Machine-learning estimates, not calculations

estimated r2SCAN run on zinc-blende GaSb, C_Ga with a neighbouring V_Ga in charge state 0 finished: hopping barrier for long-range diffusion = 2.25 eV
ML-HSE06 run on WS2 [P63/mmc], Be migration by the interstitial mechanism, bulk 2H, charge +2 finished: kinetic barrier to long-range diffusion = 0.66 eV
estimated r2SCAN run on GaP [F-43m], -3 state of B_Ga–V_Ga pair, zinc-blende finished: migration barrier = 2.33 eV
ML-r2SCAN run on bixbyite Sc2O3, Zr_i with charge +4 finished: migration barrier = 2.32 eV
ML-predicted r2SCAN run on ZrO2 [P42/nmc], S interstitial carrying total charge +2, tetragonal finished: long-range migration barrier = 1.51 eV
ML-estimated r2SCAN run on Si [Fd-3m], vacancy-assisted Se on Si sites (with V_Si) with charge -1, diamond-cubic finished: activation energy for migration = 1.67 eV
ML-r2SCAN run on anatase TiO2, interstitially diffusing Sb in the +3 charge state finished: migration energy = 1.43 eV
ML-estimated HSE06 run on diamond, Sr(i)^+2 finished: migration barrier = 2.84 eV